non-crystalline Ge<sub>47</sub>As<sub>21</sub>Te<sub>32</sub> | ML-r²SCAN+rVV10 (remark: a learned potential made the glass) | formation energy per atom 0.10 eV per atom
non-crystalline B<sub>0.7</sub>Al<sub>0.26</sub>Si<sub>0.04</sub>O<sub>1.124</sub>N<sub>0.264</sub> | ML-r²SCAN+rVV10 (remark: a learned potential made the glass) | formation energy per atom -2.34 eV per atom
a-Ti<sub>63</sub>Ir<sub>25</sub>Pt<sub>12</sub> | ML-r2SCAN (remark: a learned potential made the glass) | formation energy per atom -0.68 eV per atom
amorphous Fe69Si16Zr15 | ML-r2SCAN (remark: a learned potential made the glass) | formation energy per atom -0.11 eV per atom
amorphous Sn36In32Al32 oxide | ML-r²SCAN+rVV10 (remark: a learned potential made the glass) | formation energy per atom -2.19 eV per atom
non-crystalline Ge<sub>0.8</sub>B<sub>0.2</sub>O<sub>1.761</sub>N<sub>0.093</sub> | ML-r²SCAN+rVV10 (remark: a learned potential made the glass) | formation energy per atom -1.77 eV per atom
amorphous P37Fe34Mg29 oxide | ML-r²SCAN+rVV10 (remark: a learned potential made the glass) | formation energy per atom -2.58 eV per atom
non-crystalline 52MgO-25WO<sub>3</sub>-23SiO<sub>2</sub> (mol%) | ML-r²SCAN+rVV10 (remark: a learned potential made the glass) | formation energy per atom -2.73 eV per atom
amorphous Mo32N54Pb14 | ML-r2SCAN (remark: a learned potential made the glass) | formation energy per atom -0.30 eV per atom
amorphous Co51Ba30La19 oxynitride with 25% N | ML-r²SCAN+rVV10 (remark: a learned potential made the glass) | formation energy per atom -2.08 eV per atom
amorphous Cr65Y28Sr7 oxynitride with 50% N | ML-r²SCAN+rVV10 (remark: a learned potential made the glass) | formation energy per atom -1.94 eV per atom
non-crystalline B<sub>42</sub>N<sub>43</sub>H<sub>15</sub> (density 2.458 g/cm³) | ML-r²SCAN+rVV10 (remark: a learned potential made the glass) | formation energy per atom -0.81 eV per atom
non-crystalline 81HfO<sub>2</sub>-14.9Y<sub>2</sub>O<sub>3</sub>-4.2B<sub>2</sub>O<sub>3</sub> (mol%) | ML-r²SCAN+rVV10 (remark: a learned potential made the glass) | formation energy per atom -3.71 eV per atom
amorphous Bi44Si31Zr18Al7 oxide | ML-r²SCAN+rVV10 (remark: a learned potential made the glass) | formation energy per atom -2.46 eV per atom
amorphous As19Ga36S45 | ML-r²SCAN+rVV10 (remark: a learned potential made the glass) | formation energy per atom -0.50 eV per atom
non-crystalline Ag<sub>29</sub>Si<sub>15</sub>Te<sub>37</sub>Ga<sub>19</sub> | ML-r²SCAN+rVV10 (remark: a learned potential made the glass) | formation energy per atom -0.03 eV per atom
non-crystalline 86.2ZnO-10.5In<sub>2</sub>O<sub>3</sub>-3.3WO<sub>3</sub> (mol%) | ML-r²SCAN+rVV10 (remark: a learned potential made the glass) | formation energy per atom -1.63 eV per atom
non-crystalline P<sub>0.81</sub>Al<sub>0.14</sub>B<sub>0.05</sub>O<sub>1.155</sub>N<sub>0.77</sub> | ML-r²SCAN+rVV10 (remark: a learned potential made the glass) | formation energy per atom -1.79 eV per atom
non-crystalline 56ZrO<sub>2</sub>-24HfO<sub>2</sub>-20SiO<sub>2</sub> (mol%) | ML-r²SCAN+rVV10 (remark: a learned potential made the glass) | formation energy per atom -3.53 eV per atom
amorphous Ge54Ni46 oxide | ML-r²SCAN+rVV10 (remark: a learned potential made the glass) | formation energy per atom -1.69 eV per atom
a-W<sub>70</sub>Zr<sub>18</sub>Mn<sub>12</sub> | ML-r2SCAN (remark: a learned potential made the glass) | formation energy per atom 0.35 eV per atom
non-crystalline 29.8Y<sub>2</sub>O<sub>3</sub>-58.2SiO<sub>2</sub>-12.1Al<sub>2</sub>O<sub>3</sub> (mol%) | ML-r²SCAN+rVV10 (remark: a learned potential made the glass) | formation energy per atom -3.40 eV per atom
non-crystalline 50Nb<sub>2</sub>O<sub>5</sub>-30Ga<sub>2</sub>O<sub>3</sub>-20La<sub>2</sub>O<sub>3</sub> (mol%) | ML-r²SCAN+rVV10 (remark: a learned potential made the glass) | formation energy per atom -2.84 eV per atom
a-Co<sub>84</sub>Al<sub>12</sub>Zr<sub>4</sub> | ML-r2SCAN (remark: a learned potential made the glass) | formation energy per atom -0.01 eV per atom